These calculated values have been blurred a little, so none is exact

approximate HSE06 predicts that a nearest-neighbor pair of a Cu interstitial and a Mg_Si substitution in α-quartz SiO2 (remark: the host may rearrange around Mg_Si–Cu_i(-3); Mg_Si–Cu_i(-3) may not be converged; Mg_Si–Cu_i can rearrange into a lower defect) has a -1/-3 level, VBM-referenced of 7.17 eV.

approximate HSE06 gives a complex of an extra F atom between lattice sites and the Mg_Ga substitutional defect at nearest-neighbour separation in wurtzite GaN [P63mc] (remark: Mg_Ga–F_i can rearrange into a lower defect) a thermodynamic 0/-1 level above the valence band of 1.73 eV.

approximate HSE06 predicts that fluorine at a carbon site beside beryllium at a silicon site in 4H-SiC has a ε(+1/-1) − E_V of 2.18 eV.

approximate HSE06 gives Mg on Ge's site in quartz-type GeO2 (remark: the host may rearrange around Mg_Ge(+1); the host may rearrange around Mg_Ge(+2)) a transition level above valence band (+2/+1) of 0.84 eV.

approximate HSE06 gives a fluorine atom at an interstitial site beside an Au_Si substitution in silicon a transition level above valence band (0/-1) of 0.55 eV.

approximate HSE06 predicts that a nearest-neighbor pair of Ca on the Hf site and substitutional C on the O sublattice in m-HfO2 has a transition level for 0/-1 relative to the VBM of 3.66 eV.

approximate HSE06 gives a complex of substitutional lanthanum on the hafnium sublattice and tantalum at a hafnium site in Hf0.5Zr0.5O2 in hafnia's polar orthorhombic form, with Hf and Zr in alternate (001) planes a -1/-2 charge-state transition energy above the VBM of 5.39 eV.

approximate HSE06 predicts that the Li-on-Ga substitution and Li on the Ga sublattice side by side in monoclinic Ga2O3 has a transition level above valence band (0/-1) of 1.99 eV.

approximate HSE06 gives the S_As-Te_As pair in zinc-blende GaAs [F-43m] (remark: the host may rearrange around S_As–Te_As(0)) a thermodynamic +2/0 level above the valence band of 1.05 eV.

approximate HSE06 predicts that a C atom occupying an O site paired with an Y atom occupying an Al site in α-Al2O3 (remark: the host may rearrange around C_O–Y_Al(+2)) has a ε(+3/+2) − E_V of 2.55 eV.

approximate HSE06 gives the Hf vacancy in the first coordination shell of Si substituting for Hf in HfSiO4 [I41/amd] a -1/-2 level, VBM-referenced of 1.6 eV.

approximate HSE06 predicts that a single La atom replacing Zr immediately neighbouring Ta at a site normally held by Zr in monoclinic ZrO2 [P21/c] (remark: the host may rearrange around La_Zr–Ta_Zr(+2)) has a thermodynamic +2/+1 level above the valence band of -0.04 eV.